Estimated by a model fitted to DFT

At the estimated r2SCAN+rVV10 level, Fm-3m Pt(100) on P63/mmc PtSn(10-11) shows a work of separation of 3.49 J/m2.

At the estimated r2SCAN+rVV10 level, CsCl(100) deposited on ZnAl2O4(100) shows a work of separation of 1.24 J/m2.

According to estimated r2SCAN+rVV10, ErMg(111) deposited on Ti2AlN(0001) has a work of separation of 3.26 J/m2.

At the estimated r2SCAN+rVV10 level, Cmc21 Rb2S3(010) on I4/mmm Sr3Ti2O7(001) shows a work of separation of 0.45 J/m2.

At the estimated r2SCAN+rVV10 level, TiN(100) deposited on TmTl(100) shows a work of separation of 2.02 J/m2.

According to estimated r2SCAN+rVV10, C2/m NbSb2(20-1) on Fm-3m Ag(110) has a work of separation of 1.54 J/m2.

At the estimated r2SCAN+rVV10 level, Ni2Ge(001) deposited on InAs(110) (remark: this method failed a lab check: work of separation) shows a work of separation of 2.13 J/m2.

According to estimated r2SCAN+rVV10, TaN(11-20) (P-62m) deposited on ScAl3(100) has a work of separation of 3.2 J/m2.

At the estimated r2SCAN+rVV10 level, the Al(001)/Y2Si2O7(111) interface (remark: this method failed a lab check: a work of adhesion's change between two substrates) shows a work of separation of 0.9 J/m2.

At the estimated r2SCAN+rVV10 level, Rh2P(100) deposited on Si3Ge(110) [diamond structure (100)] (remark: this method failed a lab check: work of separation) shows a work of separation of 4.31 J/m2.

According to estimated r2SCAN+rVV10, HfIr3(110) deposited on ZnSe(110) (remark: this method failed a lab check: work of separation) has a work of separation of 2.52 J/m2.

At the estimated r2SCAN+rVV10 level, R32 Ni3S2(10-11) on C2/m AlWO4(20-1) (remark: this method failed a lab check: work of separation) shows a work of separation of 0.61 J/m2.